Surrogate-model predictions for known or invented materials:

With ML-r2SCAN meta-GGA, we obtain for a neutral magnesium vacancy in cubic Ru3Mg7 [Im-3m] (in the magnesium-rich limit) a formation energy E_f of 1.6 eV.

With ML-r2SCAN meta-GGA, we obtain for monoclinic Bi2Si2O7 [C2/m] (remark: without LO-TO splitting) an ω_max(Γ) of 1026 cm-1.

With ML-r2SCAN+rVV10, we obtain for orthorhombic Y6SnHg2Te3 [Immm] a heat of formation of -1.1 eV/atom.

Calculations on CaNi on amorphous ZrO2 with ML-r2SCAN meta-GGA (remark: a learned potential made the glass; this method failed a lab check) yield an effective work function (EWF) of 3.6 eV.

Calculations on an isolated Ni solute atom in cubic Ta [Im-3m] with ML-r2SCAN meta-GGA yield a heat of solution with respect to the pure elemental solute of 0.2 eV.

With ML-DD-RSH-CAM, we obtain for La on Ba's site in Ba2SrTeO6 [R-3] (remark: further charges may be stable) a transition level ε(0/+1) measured from the VBM of 5.8 eV.

Calculations on C2/c CaGa4O7(20-1) on Cmcm TlI(010) with ML-r2SCAN+rVV10 (remark: this method failed a lab check) yield a work per unit area to separate the interface into two free surfaces of 0.7 J/m^2.

With ML-r2SCAN+rVV10, we obtain for triclinic C17H15NO4P [P-1] a conduction-band effective mass of 8 m₀.